Machine-learning estimates for materials that may not exist (not first-principles results)

ML-DFT-r2SCAN run on MgTl2GeN4 (I-4, No. 82) finished: E_coh = 3.6 eV/atom
ML-DFT-r2SCAN run on BaHfTi6O15 (Pnma, No. 62) finished: phonon cut-off frequency ν_max = 905 1/cm
ML-DFT-r2SCAN run on K2(H3PCl4)(SeCl4) (Pc) finished: splitting of the top two valence bands = 0.00 eV
ML-DFT-r2SCAN run on La3Mg6Ge6WN7 (Cmcm, No. 63) finished: elastic anisotropy (universal index) = 0.21
ML-DD-r2SCANH run on fergusonite-type neodymium orthotantalate (remark: 4f levels left out) finished: DD-r2SCANH minimum direct gap minus fundamental gap = 0.13 eV
ML-r2SCAN+U shifted to the HSE06 gap run on TiMn6AlCu4O19 (P1) finished: direct optical absorption onset E_onset at 10 μm⁻¹ = 2.6 eV
ML-DFT-r2SCAN run on BaY2ZnAu7 (C2/m, No. 12) finished: reflectance at the dip = 44 %
ML-DFT-r2SCAN run on HfV2Fe3Ge6 (P4/nmm, No. 129) finished: density of states at the Fermi level = 0.45 per eV per atom